Learned estimates of DFT results for possibly hypothetical materials (not calculations).

ML-r2SCAN+rVV10 and r2SCAN run on BaCr7Bi7B2Te14S11 in No. 156 finished: electron-polaron mass m_pol = 0.60 m_0
ML-r2SCAN+rVV10 and r2SCAN run on CuFr5Se4Te4 in No. 111 finished: electron-polaron mass m_pol = 0.77 m_0
ML-r²SCAN run on pyrite-type SiN2 finished: electron-polaron mass m_pol = 1.04 m_0
ML-r²SCAN run on AlSnTaO6 in No. 113 finished: electron-polaron mass m_pol = 1.64 m_0
ML-r2SCAN+rVV10 and r2SCAN run on ZnAl2Te4 in P-42m finished: electron-polaron mass m_pol = 0.380 m_0
ML-r²SCAN run on La3AuSnSe7 in P63 finished: electron-polaron mass m_pol = 1.01 m_0
ML-r²SCAN run on TaGaSiN4 in P-1 finished: electron-polaron mass m_pol = 1.18 m_0
ML-r²SCAN run on Bi2(Se2O5)(SeO3)2 in No. 15 finished: electron-polaron mass m_pol = 4.1 m_0
ML-r²SCAN run on MgCdSnO4 in No. 74 finished: electron-polaron mass m_pol = 0.326 m_0
ML-r²SCAN run on SrTi5O11 in No. 14 finished: electron-polaron mass m_pol = 10.5 m_0
ML-r²SCAN run on Se2S in No. 13 finished: electron-polaron mass m_pol = 0.49 m_0
ML-r2SCAN+rVV10 and r2SCAN run on RaYAgTe3 in No. 63 finished: electron-polaron mass m_pol = 0.68 m_0
ML-r2SCAN+rVV10 and r2SCAN run on Al7Se10 in No. 155 finished: electron-polaron mass m_pol = 0.62 m_0
ML-r²SCAN run on Sr2MgSc2Hg2Te8 in No. 44 finished: electron-polaron mass m_pol = 0.62 m_0
ML-r²SCAN run on Sr4Sb2O9 in P63/m finished: electron-polaron mass m_pol = 0.74 m_0
ML-r²SCAN run on K3GeO3(NH2) in No. 2 finished: electron-polaron mass m_pol = 0.89 m_0
ML-r²SCAN run on Ba3GaBiB2O9 in R-3 finished: electron-polaron mass m_pol = 4.9 m_0
ML-r²SCAN run on SrGaAlO4 in No. 5 finished: electron-polaron mass m_pol = 0.73 m_0
ML-r²SCAN run on CaSiGeO5 in No. 2 finished: electron-polaron mass m_pol = 0.67 m_0
ML-r²SCAN run on Ba2NbN3 in No. 15 finished: electron-polaron mass m_pol = 1.43 m_0
ML-r²SCAN run on KPbZn2(BO3)2F in No. 1 finished: electron-polaron mass m_pol = 2.88 m_0
ML-r²SCAN run on K2In2B2P4O16(OH)2 in No. 2 finished: electron-polaron mass m_pol = 1.06 m_0
ML-r²SCAN run on BaLa3In3NiO11 in No. 4 finished: electron-polaron mass m_pol = 0.66 m_0
ML-r²SCAN run on CaBe3O4 in No. 190 finished: electron-polaron mass m_pol = 1.05 m_0
ML-r²SCAN run on CsLiSeO4 in P31c finished: electron-polaron mass m_pol = 1.43 m_0
ML-r2SCAN+rVV10 and r2SCAN run on TcSePo in P63mc finished: electron-polaron mass m_pol = 0.88 m_0
ML-r²SCAN run on NaYP2O7 in No. 4 finished: electron-polaron mass m_pol = 1.09 m_0
ML-r²SCAN run on Cu3AgP8 in No. 7 finished: electron-polaron mass m_pol = 0.400 m_0
ML-r²SCAN run on SrAc2PtO5 in No. 127 finished: electron-polaron mass m_pol = 1.26 m_0
ML-r2SCAN+rVV10 and r2SCAN run on SrAgP in P63/mmc finished: electron-polaron mass m_pol = 0.298 m_0
ML-r²SCAN run on Li12Be4Te7S3 in P-4m2 finished: electron-polaron mass m_pol = 0.56 m_0
ML-r²SCAN run on Ga2HfO5 in No. 14 finished: electron-polaron mass m_pol = 0.49 m_0